Properties predicted by machine learning for possibly hypothetical materials:

With ML-r²SCAN+rVV10 with HSE06 band edges, we obtain for monolayer GaS on Y(10-10) (remark: this method failed a lab check) a Schottky barrier to the conduction band of 1.68 eV.
With ML-r²SCAN+rVV10 with HSE06 band edges, we obtain for IrTe2/PtSe2 monolayer (remark: this method failed a lab check) a Schottky barrier to the conduction band of 0.81 eV.
With ML-r²SCAN+rVV10 with HSE06 band edges, we obtain for monolayer PbI2 on Sb(01-12) (remark: this method failed a lab check) a Schottky barrier to the conduction band of -0.01 eV.
With ML-r²SCAN+rVV10 with HSE06 band edges, we obtain for IrO2(110)/SnSe monolayer (remark: this method failed a lab check) a Schottky barrier to the conduction band of 0.90 eV.
Calculations on Mo(111)/antimonene monolayer with ML-r²SCAN+rVV10 with HSE06 band edges (remark: this method failed a lab check) yield a Schottky barrier to the conduction band of 1.03 eV.
Calculations on Ru(10-11)/Sb2Te3 monolayer with ML-r²SCAN+rVV10 with HSE06 band edges (remark: this method failed a lab check) yield a Schottky barrier to the conduction band of -0.17 eV.
With ML-r²SCAN+rVV10 with HSE06 band edges, we obtain for TaS2/PtTe2 monolayer (remark: this method failed a lab check) a Schottky barrier to the conduction band of 1.05 eV.
With ML-r²SCAN+rVV10 with HSE06 band edges, we obtain for monolayer MoSi2N4 on NbN(100) (remark: this method failed a lab check) a Schottky barrier to the conduction band of -0.15 eV.
With ML-r²SCAN+rVV10 with HSE06 band edges, we obtain for PdTe2/SnS monolayer (remark: this method failed a lab check) a Schottky barrier to the conduction band of 1.31 eV.
With ML-r²SCAN+rVV10 with HSE06 band edges, we obtain for NiAl(110)/BiOI monolayer (remark: this method failed a lab check) a Schottky barrier to the conduction band of -0.17 eV.
With ML-r²SCAN+rVV10 with HSE06 band edges, we obtain for monolayer MoTe2 on Pt3Sn(111) (remark: this method failed a lab check) a Schottky barrier to the conduction band of 0.67 eV.
Calculations on Y(0001)/GeS monolayer with ML-r²SCAN+rVV10 with HSE06 band edges (remark: this method failed a lab check) yield a Schottky barrier to the conduction band of 1.15 eV.
Calculations on HfSiS/ZrNCl monolayer with ML-r²SCAN+rVV10 with HSE06 band edges (remark: this method failed a lab check) yield a Schottky barrier to the conduction band of 0.30 eV.
Calculations on monolayer HfS2 on Fe(110) with ML-r²SCAN+rVV10 with HSE06 band edges (remark: this method failed a lab check) yield a Schottky barrier to the conduction band of 0.35 eV.
With ML-r²SCAN+rVV10 with HSE06 band edges, we obtain for graphite/PbI2 monolayer (remark: this method failed a lab check) a Schottky barrier to the conduction band of 0.23 eV.
Calculations on Ta(111)/SnS2 monolayer with ML-r²SCAN+rVV10 with HSE06 band edges (remark: this method failed a lab check) yield a Schottky barrier to the conduction band of 0.77 eV.